Estimated by a model fitted to DFT

ML-HSE06 hybrid DFT run on anatase TiO2 (space group I41/amd), Mo on Ti's site next to a vacancy of Ti finished: E_bind (n-type limit, E_F = E_c, positive means attraction) = 0.34 eV
estimated HSE06 hybrid DFT run on beta-gallium(III) oxide (space group C2/m), Ga-site Ag neighboring a Cl interstitial defect finished: E_bind (E_F = E_v + E_g/2, positive means attraction) = 1.53 eV
ML-estimated HSE06 hybrid DFT run on diamond cubic Si (space group Fd-3m), Pd on Si's site next to interstitial N finished: E_bind (p-type limit, E_F = E_v, positive means attraction) = 0.87 eV
estimated HSE06 hybrid DFT run on o-hafnia (space group Pca21), Hf-site Mo neighboring Hf-site Y finished: E_bind (E_F = E_v + E_g/2, positive means attraction) = 0.28 eV
ML-estimated HSE06 hybrid DFT run on wurtzite GaN (space group P63mc), Ge on Ga's site next to Ta on Ga's site finished: E_bind (p-type limit, E_F = E_v, positive means attraction) = -0.88 eV
estimated HSE06 hybrid DFT run on rhombohedral LAO, O-site N neighboring Al-site Zr finished: E_bind (n-type limit, E_F = E_c, positive means attraction) = 0.34 eV
estimated HSE06 hybrid DFT run on HfZrO4 (space group Pc), F on O's site next to Si on Hf's site, an ordered alloy finished: E_bind ((F_O-Si_Hf) (q = -1) from F_O (q = +1) + Si_Hf (q = -2), positive means attraction) = 0.69 eV
ML-predicted HSE06 hybrid DFT run on C (space group Fd-3m), interstitial C next to interstitial F finished: E_bind ((C_i-F_i) (q = -2) from C_i (q = -1) + F_i (q = -1), positive means attraction) = 0.7 eV
estimated HSE06 hybrid DFT run on theta-aluminum oxide (space group C2/m), Al-site Si neighboring Al-site Sn finished: E_bind ((Si_Al-Sn_Al) (q = 0) from Si_Al (q = +1) + Sn_Al (q = -1), positive means attraction) = 0.81 eV
ML-estimated HSE06 hybrid DFT run on cubic gallium(III) phosphide, Cu interstitial defect neighboring a F interstitial defect finished: E_bind ((Cu_i-F_i) (q = 0) from Cu_i (q = +1) + F_i (q = -1), positive means attraction) = 0.69 eV
ML-estimated HSE06 hybrid DFT run on alpha-quartz SiO2 (space group P3221), interstitial K next to interstitial Na finished: E_bind ((K_i-Na_i) (q = +2) from K_i (q = +1) + Na_i (q = +1), positive means attraction) = -0.96 eV
estimated HSE06 hybrid DFT run on zinc-blende GaAs (space group F-43m), P on Ga's site next to Te on As's site finished: E_bind ((P_Ga-Te_As) (q = +3) from P_Ga (q = +2) + Te_As (q = +1), positive means attraction) = -0.96 eV
ML-predicted HSE06 hybrid DFT run on zinc-blende indium(III) phosphide, P-site N neighboring In-site Zr finished: E_bind (neutral defects, positive means attraction) = 0.06 eV
ML-estimated HSE06 hybrid DFT run on tetragonal rutile stannic oxide, Sn-site Si neighboring a Sn-on-O antisite defect finished: E_bind ((Si_Sn-Sn_O) (q = +4) from Si_Sn (q = 0) + Sn_O (q = +4), positive means attraction) = 2.19 eV
estimated HSE06 hybrid DFT run on 4H-SiC (space group P63mc), Be on C's site next to N on C's site finished: E_bind ((Be_C-N_C) (q = 0) from Be_C (q = -1) + N_C (q = +1), positive means attraction) = 0.8 eV
ML-estimated HSE06 hybrid DFT run on h-boron nitride (space group P63/mmc), N-site Cl neighboring B-site Ti finished: E_bind ((Cl_N-Ti_B) (q = 0) from Cl_N (q = 0) + Ti_B (q = 0), positive means attraction) = 2.02 eV